{"formula": "KGaTe2", "sg": "I4/mcm", "case": "neutral Vac_K center, K-rich", "xc": "ML-r2SCAN+rVV10", "formation energy [eV]": 3.25}
{"formula": "BaZr(VO4)2", "sg": "C2/m", "case": "(101) surface", "xc": "ML-r2SCAN", "ionization potential [eV]": 7.30}
{"formula": "B16.7Nb11P5.7O66.7 glass", "xc": "ML-r2SCAN with HSE06's shift", "remark": "a learned potential made the glass; this method failed a lab check", "estimated Tauc gap [eV]": 4.46}
{"formula": "Ba4BiPSe", "sg": "I4mm", "xc": "ML-r2SCAN+rVV10", "remark": "without LO-TO splitting", "highest zone-center phonon frequency [cm⁻¹]": 213}
{"formula": "AlHfTaN4", "sg": "P21/c", "xc": "ML-r2SCAN", "shear modulus [GPa]": 150}
{"formula": "Si0.125Ge0.875/In0.0625Al0.5625Ga0.375As0.875P0.125 on Si0.5Ge0.5(001)", "xc": "ML-HSE06+SOC", "remark": "this method failed a lab check", "hole barrier from the first layer into the second [eV]": 0.83}
{"formula": "Zr3FeAu(001) slab", "sg": "Fmmm", "xc": "ML-r2SCAN", "surface energy [J/m²]": 1.59}
{"formula": "bilayer of ZnPTe3", "xc": "ML-r2SCAN+rVV10", "remark": "this method failed a lab check", "work of separation [J/m²]": 0.284}